Estimates for ideal, clean interfaces

formula, functional, remark, result
I4_1/amd calcium chromate (101) covered by Pm-3n trimolybdenum silicide (110), ML-estimated r2SCAN+rVV10, this method failed a lab check: work of separation, interface separation energy 2.27 J m⁻²
Cmcm zirconium disilicide (021) covered by Pm-3m FeNi3 (100), ML-estimated r2SCAN+rVV10, -, interface separation energy 4.15 J m⁻²
β-silicon nitride-type silicon nitride (0001) with a lanthanum (001) overlayer, ML-estimated r2SCAN+rVV10, this method failed its lab check, work of interfacial separation per unit area 2.62 J m⁻²
Pm-3n Mo3Ga (100) covered by P4/mmm MnGa (001), ML-estimated r2SCAN+rVV10, -, interface separation energy 4.3 J m⁻²